Machine-learning estimates.

DyNiSb2 [P4/nmm], neutral Sb vacancy, Sb-rich | ML-DFT-r2SCAN | formation energy E_f 1.3 eV
trigonal Bi4Ni3Gd2O12 [P3m1], (10-12) surface, from the bulk band edges | ML-DFT-HSE06 | ionisation energy 5.4 eV
orthorhombic ScTeAs3 [Pnma] | ML-HSE06, on the structure from r2SCAN+rVV10 | ε_∞ (HSE06) 15
a-(Al2O3)0.437(La2O3)0.348(SiO2)0.214 | ML-DFT-r2SCAN (remark: a learned potential made the glass) | energy of formation (E_form) -3.4 eV atom⁻¹
orthorhombic Al3Y7 [Cmmm] | ML-r2SCAN+rVV10 | rigidity modulus 32 GPa
Al host with Hg solute at T = 850 K | ML-DFT-r2SCAN | GB segregation free energy -0.4 eV
tetragonal W2Rb3Si2N8 [P-4m2], (111) surface | ML-DFT-r2SCAN | surface energy 1.0 J m-2
a-(SiO2)0.739(Al2O3)0.136(SnO2)0.125 | ML-r2SCAN+rVV10 (remark: a learned potential made the glass) | formation energy relative to the pure elements -2.8 eV atom⁻¹
orthorhombic Rh4Rb2GeAs3 [Amm2], (001) surface | ML-BEEF-vdW, on RPBE's structures | BEEF-vdW-computed energy of adsorption for CH3 0.9 eV
trigonal Al3BiTe6 [P-31c] | ML-r2SCAN+rVV10 | estimated band gap E_g 1.7 eV
In0.1875Al0.8125As/MgS heterojunction, pseudomorphic on Ge(001) | ML-HSE06 + SOC (remark: this method failed a lab check) | valence-band edge of In0.1875Al0.8125As above that of MgS 2.3 eV
BiZrTaO6 [P-31c] | ML-DFT-r2SCAN (remark: without LO-TO splitting) | top zone-centre optical mode 730 cm-1
triclinic NbTiCa2O5N [P1], vacancy on the nitrogen sublattice | an ML model of the study of a defect (r2SCAN, against HSE06's band edges) (remark: further charges may be stable) | defect formation energy at mid-gap under the most favorable growth conditions -0.4 eV
Fm-3m LaS(100)/Pm-3m BaSnO3(100) interface, fit 3 | ML-r2SCAN+rVV10 (remark: this method failed a lab check) | interfacial work of separation 2.6 J m-2
tetragonal Ga5Hf10C3N2 [P4_2/mnm] | ML-DFT-r2SCAN | bulk resistivity at room temperature 68 μΩ-cm
a-(BaO)0.675(Ta2O5)0.139(Al2O3)0.106(Nb2O5)0.079 | ML-DFT-r2SCAN (remark: a learned potential made the glass) | low-frequency dielectric constant 14
tetragonal ZnCa2La [P4_2/n], (101) surface | ML-DFT-r2SCAN | WF 2.8 eV
InP/GaAs0.875Sb0.125 heterojunction, pseudomorphic on AlAs(001) | ML-HSE06 + SOC (remark: this method failed a lab check) | conduction-band edge of GaAs0.875Sb0.125 above that of InP 0.1 eV
Fm-3m Ca(100)/I-43d Bi4Ge3O12(110) interface | ML-r2SCAN+rVV10 (remark: this method failed a lab check) | interfacial work of separation 3.8 J m-2
tetragonal Zn32PoO16S15 [I-4], (103) surface | ML-DFT-r2SCAN | surface energy 0.8 J m-2
rhombohedral Al2CaGeO6 [R-3], antimony on the germanium site | ML-DFT-HSE06 (remark: further charges may be stable) | (1−/0) thermodynamic transition level above the valence band edge 5.0 eV
cubic AlRuNiV [F-43m] | ML-DFT-r2SCAN | B_0 219 GPa
Na3Tl3As3PbBr17 [C2/m] | ML-DD-r2SCANH with spin-orbit coupling | estimated band gap E_g 3.2 eV
In0.5625Al0.4375As0.9375P0.0625/In0.6875Al0.3125As0.25P0.75 on AlP0.25Sb0.75(001) | ML-HSE06 + SOC (remark: this method failed a lab check) | conduction-band edge of In0.6875Al0.3125As0.25P0.75 above that of In0.5625Al0.4375As0.9375P0.0625 0.1 eV